# ML estimates for possibly hypothetical materials (not simulated directly)

ML-r2SCAN predicts that NbAlTe [Cmcm] has an electrical resistivity at 300 K of 58 uOhm cm.